## amorphous lanthanum hafnium aluminum zirconium oxynitride (Hf/(La+Hf+Al+Zr) = 0.22, Al/(La+Hf+Al+Zr) = 0.18, Zr/(La+Hf+Al+Zr) = 0.11, N/(N+O) = 0.2)
ML-r2SCAN results
remark: a learned potential made the glass
static dielectric constant: 22.3

## amorphous Ag22Si21Te57
ML-r2SCAN results
remark: a learned potential made the glass
static dielectric constant: 21.6